Neither calculated nor measured, every value below is a machine-learned model's estimate of what the named method would find. Some random noise has been added.

Method: ML-estimated HSE06; property: vacancy-dopant cluster binding energy (amount by which the neutral cluster lies below all its isolated neutral parts); structure: a vacancy with one Te and one C on neighbouring lattice sites in diamond cubic Si (Fd-3m); value: about 3.7 eV.
For an interface between RhSn (relaxed from COD 1538742) and Si(111) containing a substitutional Sb atom (remark: an idealized interface), the dopant segregation energy (best interface site relative to the semiconductor interior, negative if the interface is preferred) at the ML-estimated r2SCAN level of theory is -0.7 eV.
Note on Mg on a host lattice site at the boundary between SiGe(110) and a film of Ba (remark: an idealized interface): segregation energy (best interface site versus semiconductor bulk, negative values favour pile-up) with ML-estimated r2SCAN is -1.89 eV.
Question: For the tellurium-silver pair (Te_{Ge}–Ag_{i}) in diamond-cubic Ge, what is the binding energy (positive if they attract) (between neutral defects) in ML-estimated HSE06? Answer: about 0.6 eV.
In this work, the segregation energy (negative when the best interface site is more stable than a site inside the semiconductor) for Mo at an interstitial site at the boundary between Si(111) and a film of Nb₃Ge (remark: an idealized interface) at the ML-estimated r2SCAN level is -3.0 eV.
ML-estimated HSE06 puts the binding energy (positive if they attract) (between neutral defects) for interstitial B next to interstitial Cu in α-Al2O3 (R-3c) at 1.0 eV.
According to ML-estimated r2SCAN, the impurity-modified work of separation for BaO-terminated cubic perovskite-type BaTiO₃(001) covered first with C at 12.6 atoms per nm² and then with TiN(001) (remark: not checked against measurements) equals 0.0 J/m².
[ML-estimated r2SCAN+rVV10] The work of separation (relaxed, with the impurity staying on whichever surface gives the lower energy) for a film of Pt(111) on lithium metasilicate-type Li₂SiO₃(100) with 5.0 atoms of H per square nanometre at the interface (remark: this method failed a lab check: a work of adhesion's change between two substrates) is 0.74 J/m².
With exchange and correlation described by ML-estimated HSE06, the pair binding energy for neutral pair from neutral constituents (positive means attraction) for substitutional H adjacent to C in an interstitial position in Ge is 3.54 eV.
For a system consisting of ruthenium diboride-type RuB₂(210) coated with RuAl(110), with 5.1 atoms/nm² of H at the boundary (remark: not checked against measurements), the ML-estimated r2SCAN interfacial work of separation (both surfaces relaxed, impurity retained by the one that binds it more strongly) is 2.57 J/m².
With ML-estimated r2SCAN, the segregation energy (best interface site versus semiconductor bulk, negative values favour pile-up) for one Au atom in an interstitial position at the interface of Si(111) with an overlayer of TiB₂ (AlB2 type) (remark: an idealized interface) is -1.7 eV.
Q: What is the ML-estimated r2SCAN+rVV10 relaxed adhesion energy (work per area to split the interface, minimized over which surface keeps the impurity) for the Nb(110)/anti-rutile-type Ti₂N(111) junction incorporating B at a dose of 2.3e14 cm^-2 (remark: this method has passed no lab check, and failed one on pairs that react)? A: 3.9 J/m².
For reference, the ML-estimated HSE06 binding energy (positive if they attract) (between neutral defects) for a complex of a H interstitial and a Ge-on-Si substitution in alpha-quartz silicon dioxide is 1.00 eV.
